Machine-learning estimates, not calculations

compound, functional, remark, interfacial work of separation [J m⁻²]
F-43m boron phosphide (100) with a P-6m2 tungsten mononitride (10-12) overlayer, estimated r2SCAN+rVV10, this method failed a lab check: work of separation, 4
Pm-3n V3Ge (110) with a P6422 tantalum disilicide (10-10) overlayer, estimated r2SCAN+rVV10, -, 5.7
Fm-3m SrF2(111) on Fm-3m GeTe(111), estimated r2SCAN+rVV10, -, 0.3
Fm-3m rubidium chloride (100) with a P63/mmc beryllium (10-10) overlayer, estimated r2SCAN+rVV10, this method failed a lab check: work of separation, 0.3
Fm-3m aluminum (100) with a P-3m1 silver subfluoride (01-11) overlayer, estimated r2SCAN+rVV10, -, 2.2
Pnma copper antimony disulfide (001) with a Fm-3m terbium monotelluride (100) overlayer, estimated r2SCAN+rVV10, this method failed a lab check: work of separation, 1.2
I41/amd molybdenum monoboride (001) with a P6/mmm YCo5 (10-10) overlayer, estimated r2SCAN+rVV10, -, 4.5
P63/mmc Ta2AlC(0001) on P63/mcm Sc5Si3(0001), estimated r2SCAN+rVV10, -, 4.2
aluminum (001) deposited on hafnium silicate (101), estimated r2SCAN+rVV10, this method failed a lab check: a work of adhesion's change between two substrates, 1.2
P3121 germanium dioxide (10-10) with a P-421c tetrapalladium sulfide (100) overlayer, estimated r2SCAN+rVV10, this method failed a lab check: work of separation, 2.5
P6/mmm TiB2(0001) on Pa-3 CuS2(110), estimated r2SCAN+rVV10, -, 5.2
Fd-3m MgCu2 (100) with an I4/mmm tungsten disilicide (001) overlayer, estimated r2SCAN+rVV10, -, 3
Fm-3m silver chloride (100) with an I-43m tetracalcium trialuminate (100) overlayer, estimated r2SCAN+rVV10, -, 0.8
P63/mmc holmium (10-10) with a Fd-3m HfW2 (110) overlayer, estimated r2SCAN+rVV10, -, 3.8
TiAl(101) on SrO-ended SrTiO3(001) (cubic perovskite structure), estimated r2SCAN+rVV10, this method failed a lab check: a work of adhesion's change between two substrates, 1
Pm-3m cesium lead fluoride (100) with a Pm-3m thallium chloride (100) overlayer, estimated r2SCAN+rVV10, -, 0.3
P63/mcm Hf5Ge3 (10-10) with a Cmcm zirconium digermanide (001) overlayer, estimated r2SCAN+rVV10, -, 3.3
P6422 tantalum disilicide (10-11) with a P63/mmc PtSb (10-11) overlayer, estimated r2SCAN+rVV10, -, 2.7
C2/c Pd5B2 (201) with a C2/m Pt3Si (110) overlayer, estimated r2SCAN+rVV10, -, 3.2
Pm-3m thorium monotelluride (110) with a P4/mmm Sr2Nb5O9 (001) overlayer, estimated r2SCAN+rVV10, -, 1.7
P-3m1 hafnium disulfide (0001) with a R-3m diyttrium carbide (0001) overlayer, estimated r2SCAN+rVV10, this method failed a lab check: work of separation, 2.7
P63/mmc CuS(0001) on I4/mmm WSi2(110), estimated r2SCAN+rVV10, -, 1.9
R-3m KLaTe2 (0001) with a Fm-3m zirconium carbide (100) overlayer, estimated r2SCAN+rVV10, this method failed a lab check: work of separation, 0.3
F-43m gallium arsenide (100) with a Pm-3m trinickel silicide (100) overlayer, estimated r2SCAN+rVV10, this method failed a lab check: work of separation, 3
I4/mmm NbGa3 (001) with a C2/m Hf2Te (001) overlayer, estimated r2SCAN+rVV10, -, 1.8
I4/mmm Ba4Sb2O(001) on Pna21 ZnSiN2(010), estimated r2SCAN+rVV10, -, 1.3
P-43m copper vanadium selenide (100) with an Im-3m potassium (110) overlayer, estimated r2SCAN+rVV10, this method failed a lab check: work of separation, 1.1
Fm-3m Cu(111) on P6/mmm YGa2(10-11), estimated r2SCAN+rVV10, -, 2.6
lanthanum (111) deposited on Ti-ended titanium tin carbide (0001), estimated r2SCAN+rVV10, "this method has passed no lab check, and failed one on pairs that react", 2.7
Pmmm potassium aurate (010) with an Imma zinc orthostannate (001) [spinel (100)] overlayer, estimated r2SCAN+rVV10, -, 0.9
R-3m Bi2Te3(0001) on P-3m1 Nd2O2Se(0001), estimated r2SCAN+rVV10, -, 0.4
Fm-3m lead (110) with an I4/mcm pentamolybdenum trisilicide (101) overlayer, estimated r2SCAN+rVV10, -, 2.1